Estimated by a model fitted to DFT

surrogate HSE predicts that the (F$_\text{Si}$–K$_\text{i}$) defect complex in 4H-carborundum (P6$_{3}$mc) (remark: shallow levels aren't counted) has a (0/+) defect level above the top of the valence band of 1.61 eV.
ML-HSE predicts that the (Al$_\text{Zn}$–C$_\text{Zn}$) defect complex in zinc monoxide (remark: shallow levels aren't counted) has a (+/3+) defect level above the top of the valence band of 1.82 eV.
ML-predicted HSE gives Be on Al's site next to C on O's site in α-Al2O3 (R-3c) (remark: shallow levels aren't counted) a (2-/-) defect level above the top of the valence band of 4.69 eV.
ML-estimated HSE predicts that the (F$_\text{O}$–Sn$_\text{Hf}$) defect complex in ferroelectric orthorhombic hafnium(IV) oxide has a binding energy of the complex for E$_{F}$ at midgap (positive means attraction) of 0.13 eV.
estimated HSE predicts that the (Mn$_\text{Zn}$–Sn$_\text{In}$) defect complex in indium gallium zinc oxide (P2/m) (ordered alloy phase) (remark: shallow levels aren't counted) has a (2+/3+) defect level above the top of the valence band of 0.16 eV.
surrogate HSE gives the (Ba$_\text{Si}$–N$_\text{Si}$) defect complex in elemental silicon a binding energy of the complex for Ba$_\text{Si}^{-}$ + N$_\text{Si}^{0}$ → (Ba$_\text{Si}$-N$_\text{Si}$)$^{-}$ (positive means attraction) of 2.73 eV.
ML-HSE predicts that the (As$_\text{Zr}$–Co$_\text{i}$) defect complex in monoclinic zirconium(IV) oxide (P2$_{1}$/c) has a binding energy of the complex for As$_\text{Zr}^{+}$ + Co$_\text{i}^{2+}$ → (As$_\text{Zr}$-Co$_\text{i}$)$^{3+}$ (positive means attraction) of 0.15 eV.
ML-predicted HSE predicts that the (Fe$_\text{Si}$–V$_\text{Si}$) defect complex in alpha-quartz silicon(IV) oxide (remark: shallow levels aren't counted) has a (+/2+) defect level above the top of the valence band of 0.29 eV.
surrogate HSE predicts that the (N$_\text{P}$–Nb$_\text{In}$) defect complex in indium monophosphide has a binding energy of the complex for N$_\text{P}^{0}$ + Nb$_\text{In}^{0}$ → (N$_\text{P}$-Nb$_\text{In}$)$^{0}$ (positive means attraction) of 0.34 eV.
ML-HSE gives Be on Zr's site next to a vacancy of Zr in HfZrO4 (Pc) (an ordered alloy) a binding energy of the complex for Be$_\text{Zr}^{2-}$ + V$_\text{Zr}^{4-}$ → (Be$_\text{Zr}$-V$_\text{Zr}$)$^{6-}$ (positive means attraction) of -0.5 eV.
estimated HSE predicts that the (Fe$_\text{Ga}$–Mo$_\text{Ga}$) defect complex in monoclinic gallium sesquioxide has a binding energy of the complex for neutral pair from neutral constituents (positive means attraction) of 0.1 eV.
ML-predicted HSE gives Ca on Al's site next to Na on Al's site in wurtzite AlN (P63mc) (remark: shallow levels aren't counted) a (2-/-) defect level above the top of the valence band of 1.74 eV.